# Learned estimates of DFT results for materials that may not exist (not first-principles results)

At the ML-r²SCAN with spin–orbit coupling level, Na2LuNpO6 (P21/c) shows a valence spin splitting of 0.0 meV.

At the ML-r²SCAN with spin–orbit coupling level, the barium tin fluoride BaSn₂F₁₁ (No. 65) shows a valence spin splitting of 0.0 meV.

According to ML-r²SCAN with spin–orbit coupling, As2 Ni2 O7 (No. 12) has a valence spin splitting of 0.0 meV.

At the ML-r²SCAN with spin–orbit coupling level, the cesium selenide Cs₂Se₃ (No. 36) shows a valence spin splitting of 14.7 meV.

At the ML-r²SCAN with spin–orbit coupling level, Ba4Al3InN4O4 (Pca21) shows a valence spin splitting of 0.0 meV.

According to ML-r²SCAN with spin–orbit coupling, As1 Br6 Cu1 K2 (No. 5) has a valence spin splitting of 8.9 meV.

At the ML-r²SCAN with spin–orbit coupling level, H10 Li2 N4 O10 Sr12 (No. 11) shows a valence spin splitting of 0.0 meV.

At the ML-r²SCAN with spin–orbit coupling level, the sodium gallium tungsten oxide Na₃Ga₃W₂O₁₂ (No. 230) shows a valence spin splitting of 0.0 meV.

According to ML-r²SCAN with spin–orbit coupling, O24 P6 Sb3 W1 (No. 146) has a valence spin splitting of 0.3 meV.

At the ML-r²SCAN with spin–orbit coupling level, the francium cesium lithium sulfide FrCsLi₂S₂ (No. 11) shows a valence spin splitting of 0.0 meV.

At the ML-r²SCAN with spin–orbit coupling level, C₂₂H₂₈N₂O₆ (No. 2) shows a valence spin splitting of 0.0 meV.

At the ML-r²SCAN with spin–orbit coupling level, the rubidium barium oxide Rb₂BaO₂ (No. 164) shows a valence spin splitting of 0.0 meV.